Learned estimates of DFT results for possibly hypothetical materials (not simulated directly)

ML-r2SCAN+rVV10 gives Fe5Ge5S6O9 (space group P213, No. 198) a shear modulus of 20.9 GPa.
ML-r2SCAN with HSE06 band edges predicts that a fluorine atom occupying a carbon lattice site in Si37C35 (space group P3m1, No. 156) (remark: further charges may be stable) has a charge-state transition level (+1/0) referenced to the VBM of 1.89 eV.
ML-DFT (r2SCAN) predicts that Cs3NbF7 (space group Cm, No. 8) has an incompressibility of 23.8 GPa.
ML-r2SCAN with HSE06's shift predicts that 42.3Y2O3·23.4Al2O3·14.4Ta2O5·19.8HfO2 glass (remark: a learned potential made the glass; this method failed a lab check) has an estimated optical band gap Eg from the Tauc plot of 5.21 eV.
ML-DFT (r2SCAN) gives HfMg4Ni4Ag2 (space group Cmmm, No. 65) an incompressibility of 94 GPa.
ML-DFT (r2SCAN) predicts that the (3-2-12) surface of Th6YN (space group R-3) has a surface formation energy of 1.11 J/m2.
ML-DFT (r2SCAN) predicts that Ba4PdTi3O12 (space group P-1, No. 2) has an electron effective mass m* of 1.71 m0.
ML-DFT (r2SCAN) gives KSiF5 (space group Imm2, No. 44) (at a temperature of 300 K) a lattice thermal conductivity κl in the absence of isotopic disorder of 1.47 W m⁻¹ K⁻¹.
ML-DFT (r2SCAN) gives Ti6Zr4W3MoO32 (space group P1, No. 1) a shear modulus of 51 GPa.
ML-hybrid DFT (HSE06) gives Cu2MnAgSe4 (space group I-42m, No. 121) an estimated electronic band gap of 0.00 eV.
ML-DFT (r2SCAN) predicts that ScZnInAgF7 (space group P1, No. 1) has an electron effective mass m* of 0.97 m0.
ML-DFT (r2SCAN) gives TaZrNb2Si2 (space group I4mm) an incompressibility of 181 GPa.